At the ML-RPBE level, ScTm5N4(10-14) surface (R-3m) shows a RPBE adsorption energy of O of -3.4 eV.
According to ML-hybrid DFT (HSE06), AlNiCdO4 (P2_1/c) has a predicted bandgap energy of 1.8 eV.
At the ML-DFT (r2SCAN) level, a-ZnO-In2O3-SnO2 (molar ratio 73.1:14.3:12.6) (remark: a learned potential made the glass) shows a static relative permittivity εr of 14.
According to ML-r2SCAN on a learned potential's paths, oxygen vacancy migration in ZrPdBa2O6 (P2_1/c) (ion charge: -2, path: the easiest) has a migration barrier of 1.0 eV.
At the ML-DFT (r2SCAN) level, a dilute Ti solute in Nb (Im-3m) shows a solution enthalpy referenced to the pure solute element of 0.2 eV.
At the ML-DFT (r2SCAN) level, barium dicarbide (BaC2) (C2/c) (remark: without LO-TO splitting) shows a highest phonon wavenumber at q = 0 (without LO–TO splitting) of 1869 cm-1.
According to ML-hybrid DFT (HSE06), IrSr2S5 (P2_1/c) has a formation energy per atom of -1.2 eV per atom.
At the ML-r2SCAN+D3 level, amorphous As16Sb40Se44 (remark: a learned potential made the glass) shows a formation energy E_f of -0.1 eV per atom.